Learned estimates of DFT results

We ran ML-r2SCAN on amorphous Ca$_{32}$Te$_{28}$Se$_{40}$ (at.%) (remark: a learned potential made the glass) and found that its static relative permittivity is 18.9.
When amorphous (Ta$_2$O$_5$)$_{0.37}$(GeO$_2$)$_{0.384}$(SiO$_2$)$_{0.247}$ is calculated with ML-r2SCAN (remark: a learned potential made the glass), the static relative permittivity is 10.8.